We used a machine-learned model to estimate what the named method would give for every value below; these are not calculations or measurements. Some random noise has been added.

Checked the estimated HSE06 pair dissociation energy (energy needed to split the neutral pair into isolated neutral defects) for the W vacancy adjacent to the Ba-on-W substitution in bulk 2H-WSe2 and got about 1.42 eV.
System: the F adatom and a single Al atom replacing Mo side by side in monolayer MoSe2; functional: estimated HSE06; association energy (energy released on pairing, with all species neutral): 1.5 eV.
Entry for Cr at a site normally held by C as a nearest neighbour of substitutional Fe in diamond: estimated HSE06 pair dissociation energy (energy needed to split the neutral pair into isolated neutral defects) = 1.6 eV.
We consider the Re_In substitutional defect and one Co atom in an interstitial position in adjacent positions in the InP lattice, for which the estimated HSE06 pair binding strength (energy by which the neutral pair lies below its separate neutral constituents) is 1.06 eV.
For the binding energy (drop in energy from two distant neutral defects to one neutral pair) of the defect formed when the Cu monovacancy captures an interstitial Ti atom in cuprite Cu2O, estimated HSE06 yields 2.2 eV.
Here the binding energy (separated minus paired, all defects neutral) for a complex of a single H interstitial and a single Ga atom replacing Sn at nearest-neighbour separation in litharge-type SnO is given by estimated HSE06 as 2.5 eV.
In the case of a pair of adjacent defects in SiC (F-43m) comprising Te on the C sublattice and a single Ba atom replacing Si, the pair binding energy (energy of the isolated neutral defects minus that of the neutral pair) from estimated HSE06 is 1.75 eV.
Here the binding energy for a defect pair in rutile TiO2 with Mn on the Ti sublattice next to F at an interstitial site (remark: all defects neutral) is given by estimated HSE06 as 1.50 eV.
Estimated HSE06 | the nearest-neighbour pair of the Ta interstitial and La on the Ga sublattice in zinc-blende GaAs | binding energy (energy released when two neutral defects form a neutral pair) | about 1.7 eV
If estimated HSE06 is used for P on the N sublattice next to Se substituting for O in orthorhombic Si2N2O, the resulting pair binding energy (neutral charge states, negative if unbound) is 0.60 eV.
Density functional theory with estimated HSE06 puts the binding energy for Sb at a site normally held by Zn as a nearest neighbour of the Cr interstitial in ZnS (F-43m) (remark: all defects neutral) at 2.1 eV.
Estimated HSE06 puts the complex binding energy (sum of the two neutral formation energies minus that of the neutral pair) for the nearest-neighbour configuration of Ag on the Y sublattice and a vacancy on the Y sublattice in Y2O3 at 0.1 eV.
